# Surrogate-model predictions for materials that may not exist (not calculations)

[ML-DD-RSH-CAM] SrAl2Sb2O7 (space group #155), N_O (remark: further charges may be stable): transition level ε(+1/0) measured from the VBM = 0.84 eV
[ML-DFT (r2SCAN)] BaTi3Ga5 (space group #12): estimated bandgap = 0.00 eV
[ML-r2SCAN+rVV10] Lu3BiS6 (space group #206): κL (avg., isotopically pure, 300 K, r2SCAN-BTE) = 2.90 W/(m·K)
[ML-r2SCAN with HSE06's shift] glassy GeS (atomic ratio Ge:S = 23:77) (remark: a learned potential made the glass; this method failed a lab check): estimated Eg (Tauc) = 2.43 eV
[ML-r2SCAN+rVV10] phosphorus pentoxide (P2O5) (space group #62), absolute temperature 300 K: lattice thermal conductivity without isotope scattering = 8.6 W/(m·K)
[ML-r2SCAN+rVV10 with HSE06 band edges] P63/mmc CuAlO2(10-10) on Fd-3m Si(100): VBM of the film relative to the substrate = -1.54 eV
[ML-HSE06+SOC] In0.25Ga0.75As0.375P0.625/In0.0625Al0.25Ga0.6875P interface on a (001) Al0.4375Ga0.5625As substrate (remark: this method failed a lab check): CBM of the second layer relative to the first layer = -0.08 eV
[ML-r2SCAN+rVV10 with HSE06 band edges] VTe2–arsenene monolayer interface (remark: this method failed a lab check): Schottky barrier Φn = 1.19 eV
[ML-DFT (r2SCAN)] Th2SnB (space group #73): plasma frequency ωp = 2.84 eV
[ML-r2SCAN+U] LuAcO3 (space group P1) (remark: without LO-TO splitting): highest-frequency Γ mode without LO–TO splitting = 612 cm-1
[ML-DFT (r2SCAN)] Pd3Rh (01-12) surface (space group #166): work function Φ = 5.01 eV
[ML-r2SCAN+rVV10] bilayer Al2SeTe (remark: this method failed a lab check): work of separation = 0.226 J m⁻²
[ML-DFT (r2SCAN)] W (space group Pm-3n), dilute S solute: solution enthalpy referenced to the pure solute element = 2.31 eV
[ML-hybrid DFT (HSE06)] KNaGdTaO5 (space group #129): estimated bandgap = 4.94 eV
[ML-DFT (r2SCAN)] Pr2Au9Ga3 (101) surface (space group #63): specific surface energy = 0.94 J m⁻²
[ML-DFT (r2SCAN)] Ti5Rh (space group #123): plasma frequency ωp = 3.30 eV
[ML-DFT (r2SCAN)] ScZr2Ni4Al4 (space group Immm), (121) surface: specific surface energy = 1.91 J m⁻²
[ML-DFT (r2SCAN)] W5MnIr6 (space group P1), (110) surface: work function Φ = 4.59 eV
[ML-r2SCAN+rVV10] Mg2ZnTe3 (010) surface (space group #9): IP = 5.92 eV
[ML-HSE06 on a learned potential's paths] scandium nitride (ScN) (space group #225), vacancy-mediated Sc self-diffusion, ion charge: 3, path: the easiest: migration energy barrier = 3.24 eV
[ML-DFT (r2SCAN)] TiB contact on 4H-SiC(0001): specific interface energy γi = 1.71 J m⁻²
[ML-DFT (r2SCAN)] YSbF8 (space group C2/m): ε_elec from r2SCAN = 2.14
[ML-r2SCAN+rVV10] Sb(0001) on a W-terminated W2B(001) substrate (remark: this method failed a lab check): work of separation = 2.12 J m⁻²
[ML-r2SCAN+rVV10] glassy Hf–Zr–La–O (26.3 at.% Hf, 5.4 at.% Zr, 2 at.% La and 66.3 at.% O) (remark: a learned potential made the glass): material density = 8.65 g/cm^3